Estimates, from a fitted model

For each compound: ML-estimated stiffness coefficient C12 [GPa]; ML-estimated heat of formation [eV/at.]; ML-estimated average volume per atom [Å³]; ML-estimated bulk modulus [gigapascals]
Hf$_{0.27}$Ta$_{0.73}$ = 119, -0.04, 19.3, 156
Ge$_{3}$MnNb$_{2}$O$_{9}$ = 63, -2.1, 13.3, 79
Zr$_{4}$N = 91, -0.9, 19.1, 127
Fe$_{0.19}$Ni$_{0.81}$ = 150, -0.08, 11.1, 184
Sb$_{2}$Ru$_{3}$O$_{10}$ = 181, -1.3, 10.9, 228
La$_{21}$Mn$_{8}$Ag$_{12}$Sn$_{7}$ = 31.1, -0.40, 27, 48.4
VGaO$_{4}$ = 93, -2.3, 11.9, 111
Ba(NbF6)2 = 15.5, -3.4, 15.0, 22.1
RbInAg3I4Cl3 = 13.2, -0.9, 33, 13.8
Ni$_{4}$RhSm = 116, -0.35, 14.3, 156
Pr$_{0.5}$Er$_{0.5}$ = 27.0, -0.07, 32, 37.7
NdSe$_{3}$ = 19.0, -1.4, 25, 49.8
SeF$_{6}$ = 3.35, -1.6, 14.8, 6.9
Cu$_{0.7}$Mn$_{0.3}$ = 100, -0.01, 12.9, 106
CsZnF$_{3}$ = 34.0, -2.9, 17.1, 43.3
Hf3In = 84, -0.24, 22, 108
EuBr$_{3}$ = 12.7, -2.0, 30, 23.8
Rb3Gd2Nb3V2O17 = 45.5, -2.9, 16.2, 64
HfOsAl = 126, -0.68, 16.5, 196
VInSeO$_{6}$ = 45.9, -1.7, 13.4, 51
Y$_{0.5}$Ti$_{0.5}$B$_{5.7}$ = 90, -0.45, 8.7, 204
CaMnSn2O6 = 104, -2.3, 12.3, 152
ZnS0.69Se0.31 = 57, -1.0, 21, 74
YAg$_{0.8}$Ni$_{0.2}$ = 55, -0.29, 23, 71